Estimates from a network trained on simulations for known or invented materials (not first-principles results).

Crystal; Space group; Functional; Predicted smallest direct gap including spin–orbit coupling (SOC) [eV]
CsThAgPo3; Cmcm, No. 63; ML-HSE06; 1.08
SrHfN2; P4/nmm; ML-GW (G0W0@r2SCAN); 2.72
ytterbium(III) sulfide; R-3c, No. 167; ML-HSE06; 1.82
RbAg2TaS4; Ama2, No. 40; ML-r2SCAN+rVV10; 2.38
Ba3SnHg2Se5; P3_1, No. 144; ML-r2SCAN+rVV10; 1.43
Na3ThF7; Cm, No. 8; ML-HSE06; 8.38
BaGd2MgO5; Immm, No. 71; ML-r2SCAN; 3.30
Ba8Sb4O17; Cm, No. 8; ML-HSE06; 3.54